Neural-network predictions for possibly hypothetical materials (not calculations).

[ML-r2SCAN+rVV10] FrCOF3 (space group #14): estimated energy band gap = 6.70 eV
[ML-HSE06+SOC] AlAs1−xPx (x = 0.25)/AlAs heterostructure on In0.3125Al0.6875As(110) (remark: this method failed a lab check): barrier height for electrons going from the first layer to the second layer = 0.14 eV
[ML-r2SCAN meta-GGA] Sr3Ag3Si8 (space group #12): E_form = -0.27 eV per atom
[ML-r2SCAN meta-GGA] Be dissolved in Ni at 650 K: grain boundary segregation free energy = -0.38 eV
[ML-r2SCAN+rVV10] MgSc2Pa2Tl2Cl20 (space group #12): hole mass = 3.8 m_e
[ML-r2SCAN meta-GGA] LuNiSn (space group #62), (302) surface plane: WF = 3.83 eV
[ML-r2SCAN meta-GGA] RaB4S7 (space group #31), (010) surface plane: ionization potential (IP) = 5.13 eV
[ML-r2SCAN+rVV10 with HSE06 band edges] monoclinic PbTi3O7(001)/tetragonal Bi2O2Se(112) stack: barrier height for holes going from the film to the substrate = -0.95 eV
[ML-r2SCANh] ScMoSO6 (space group #8): static relative permittivity = 11.2
[ML-r2SCAN on a learned potential's paths] Li2ZnGaS4 (space group #31), lithium vacancy hopping, ion charge: 1, path: the easiest: E_mig = 0.61 eV
[ML-r2SCAN meta-GGA] a-Ni0.66Te0.28W0.06 (remark: a learned potential made the glass; the modulus is about 15% above a fully relaxed glass's): tensile modulus = 62 GPa
[ML-r2SCAN+rVV10 with HSE06 band edges] monoclinic ScTaO4(010)/cubic InP(110) stack: barrier height for holes going from the film to the substrate = -2.87 eV
[ML-r2SCAN meta-GGA] crystalline AlW on amorphous Al2O3 with 7 O/nm² between them (remark: a learned potential made the glass): work of adhesion W_ad for rigid separation = 2.16 J/m^2
[ML-r2SCAN meta-GGA] RhTi/a-SiO2 interface (remark: a learned potential made the glass): work of adhesion W_ad for rigid separation = 1.93 J/m^2
[ML-r2SCAN meta-GGA] amorphous silicon titanium oxynitride (Si0.64Ti0.36O1.581N0.279) (remark: a learned potential made the glass): E_form = -2.62 eV per atom
[ML-r2SCAN meta-GGA] BiIn4O8 (space group #166), (0001) surface plane: surface energy = 0.48 J/m^2
[ML-r2SCAN meta-GGA] YPt2 on diamond(111): specific interfacial energy = 3.65 J/m^2
[ML-r2SCAN meta-GGA] Ag3Ti/a-HfO2 interface (remark: a learned potential made the glass): work of adhesion W_ad for rigid separation = 1.75 J/m^2
[ML-r2SCAN+rVV10] VB(101)/Ir(001) interface (remark: this method failed a lab check): reversible work per unit area to separate the interface into two free surfaces = 5.50 J/m^2
[ML-r2SCAN+rVV10 with HSE06 band edges] Pm-3m YZn(100) on Ia-3 Y2O3(110) (remark: this method failed a lab check): n-type SBH = 1.00 eV
[ML-r2SCAN+rVV10] monolayer WSSe (S side down) on TaC(100): work of adhesion W_adh for rigid separation = 0.67 J/m^2
[ML-r2SCAN meta-GGA] amorphous Si44B33Al23 oxide (remark: a learned potential made the glass): static relative permittivity = 4.25
[ML-r2SCAN+rVV10] amorphous C30H52B18 at 2.333 g/cm³ (remark: a learned potential made the glass): E_form = 0.16 eV per atom
[ML-r2SCAN+rVV10] MgZnSe2 (space group #31): isotopically pure average lattice thermal conductivity at room temperature (r2SCAN, BTE) = 13.1 W m⁻¹ K⁻¹